Surrogate-model predictions

The (Bi_{C}–O_{Si}) defect complex in 4H-SiC was studied in ML-estimated HSE06 hybrid DFT, where its complex binding energy (Bi_{C}⁰ + O_{Si}⁰ -> (Bi_{C}-O_{Si})⁰, positive if bound) equals 3.17 eV.